amorphous Si0.52Sr0.27Y0.21O0.953N0.448 was studied in ML-DFT-HSE06 (remark: a learned potential made the glass), where its estimated bandgap energy with band tails included equals 4.13 eV.

amorphous (SrO)0.58(SiO2)0.383(Y2O3)0.036 was studied in ML-DFT-r2SCAN (remark: a learned potential made the glass), where its estimated bandgap energy with band tails included equals 4.04 eV.